ML-r2SCAN+rVV10 predicts that a (210)-oriented AgNi5Se8 surface (space group No. 216) has a specific surface energy of 0.76 J m⁻².
ML-r2SCAN+rVV10 gives KBi2CuS4 (space group No. 36) an isotope-pure κph at T = 300 K, averaged over directions (BTE, r2SCAN) of 0.95 W/(m·K).
ML-r2SCAN predicts that a (111)-oriented Li3AcN2 surface (space group No. 206) (from the bulk band edges) has an ionization energy of 2.33 eV.
ML-r2SCAN, quasi-harmonic to first order gives La3CuAl4 (space group No. 59) a mean linear thermal expansion coefficient at 300 K from r2SCAN of 11.9 ppm/°C.
ML-r2SCAN+D3 predicts that a-As0.26Te0.47Se0.27 (remark: a learned potential made the glass) has an energy of formation per atom of 0.07 eV/atom.
ML-r2SCAN+U gives CoP4O12 (space group No. 2) a shear modulus G of 21.8 GPa.
ML-r2SCAN gives a neutral magnesium vacancy (VMg) in Mg3BAs3 (space group No. 186) (Mg-rich) an energy of formation of 2.40 eV.
ML-r2SCAN+U gives the Co_Pd–Pd_Co double antisite in ZrCoCu6B12Pd2O31 (space group No. 2) (charge: 0) a formation energy of a pair of neighbouring anti-site defects of 0.57 eV.
ML-r2SCAN gives a (100)-oriented GaIrAl5 surface (space group No. 123) a specific surface energy of 1.17 J m⁻².
ML-r2SCAN predicts that Li3TiN4 (space group No. 166) (remark: without LO-TO splitting) has an ω_max(Γ) of 1154 cm-1.
ML-HSE06 gives Hg3As5Rh5W2 (space group No. 24) an estimated energy gap of 0.00 eV.
ML-r2SCAN+rVV10 gives a (10-12)-oriented AsSe2 surface (space group No. 164) a work function φ of 5.17 eV.
ML-r2SCAN with HSE06 band edges predicts that a nitrogen-on-aluminum antisite defect (NAl) in ordered Sc0.125Al0.875N (space group No. 8) (remark: further charges may be stable) has a (0/-1) charge transition level above the VBM of 2.78 eV.
an ML model of a dielectric-dependent hybrid with spin–orbit coupling gives the β-(AlxGa1−x)2O3 (x = 0.125)–β-Ga2O3 heterointerface, pseudomorphic on β-Ga2O3(010) (remark: this method failed a lab check) a valence band offset of the first layer with respect to the second layer of 0.03 eV.
ML-r2SCAN gives Tl2AgAl3Sn3O12 (space group No. 2) a shear modulus G of 35.9 GPa.
ML-r2SCAN+rVV10 predicts that Cs8Tl3In5Ga3Au (space group R3) (temperature: 300) has an isotope-pure κph at T = 300 K, averaged over directions (BTE, r2SCAN) of 0.240 W/(m·K).
ML-r2SCAN, quasi-harmonic to first order gives Sr8MgGa2 (space group No. 12) a mean linear thermal expansion coefficient at 300 K from r2SCAN of 19.3 ppm/°C.
ML-r2SCAN+rVV10 predicts that Al3Zn2NiAgSe4S4 (space group P-1) has an estimated energy gap of 0.77 eV.
ML-r2SCAN+rVV10 gives 1L SnS supported on CoSi2(110) an unrelaxed work of adhesion of 1.46 J m⁻².
ML-r2SCAN on a learned potential's paths gives interstitial aluminum (Al(i)) diffusion in PdAl (space group No. 198) (path: the easiest) a migration energy of 0.22 eV.
ML-r2SCAN with HSE06 band edges predicts that an arsenic vacancy (VAs) in KAl2Si8As5 (space group No. 9) (remark: further charges may be stable) has a (0/-1) charge transition level above the VBM of 0.74 eV.
ML-HSE06 gives a-Si0.46Sc0.35Ti0.19O1.82 (remark: a learned potential made the glass) an estimated gap with tail states of 4.63 eV.
ML-HSE06 predicts that Re on Mo's site in Cs3MoReO8 (space group R3m) (remark: further charges may be stable) has a (+1/0) charge transition level above the VBM of 3.21 eV.
ML-r2SCAN gives SrRhPdGaSn (space group P4/nmm) a bare plasma frequency ωpl of 4.37 eV.
ML-r2SCAN+U+rVV10 predicts that Ba2MgCoV2F14 (space group No. 15) has a me* of 48 m0.
ML-r2SCAN+D3 gives amorphous Sb29Te71 (remark: a learned potential made the glass) an energy of formation per atom of 0.02 eV/atom.
ML-HSE06 predicts that Sb25FeO40 (space group P23) has an estimated energy gap of 3.04 eV.
ML-r2SCAN+U gives SrMnWO6 (space group No. 33) a me* of 1.47 m0.
ML-r2SCAN predicts that a (102)-oriented BaPd4P3 surface (space group No. 123) has a work function φ of 3.79 eV.
ML-rev-vdW-DF2 gives Co2VTe2 (space group No. 62) an estimated energy gap of 0.00 eV.
ML-r2SCAN predicts that a (02-21)-oriented TlLaSn3Se5 surface (space group No. 160) has an ionization energy of 4.54 eV.
ML-r2SCAN gives B4PAl3 (space group No. 229) a compression modulus of 168 GPa.